{"compound": "RbCeZnAs2", "space_group": "P3m1", "method": "ML-r2SCAN shifted to the HSE06 gap", "589 nm birefringence": 0.4}